Estimates for ideal, clean interfaces

P2/c ScTaO4(110) on Pna21 CdP2(100)
functional: ML-r2SCAN+rVV10
W_sep: 0.5 J/m2

Ba2Nb5O9(001) on Cu3Sn(001)
functional: ML-r2SCAN+rVV10
W_sep: 1.26 J/m2

Pm-3m FeRh(100) on Fm-3m TiC(100)
functional: ML-r2SCAN+rVV10
W_sep: 4.24 J/m2

TiIr3(100) on InS(100)
functional: ML-r2SCAN+rVV10
remark: this method failed a lab check: work of separation
W_sep: 2.93 J/m2

V(110)/Ta-terminated 211 MAX-type Ta2AlC(0001)
functional: ML-r2SCAN+rVV10
remark: this method has passed no lab check, and failed one on pairs that react
W_sep: 5.24 J/m2

Ti3AlC2(0001) on CuGaTe2(103)
functional: ML-r2SCAN+rVV10
remark: this method failed a lab check: work of separation
W_sep: 2.89 J/m2

I4/mmm Y2BiO2(001) on F-43m LiAlSi(100)
functional: ML-r2SCAN+rVV10
remark: this method failed a lab check: work of separation
W_sep: 2.32 J/m2

Zr3Al3C5(0001) on ThSe2(001)
functional: ML-r2SCAN+rVV10
remark: this method failed a lab check: work of separation
W_sep: 1.5 J/m2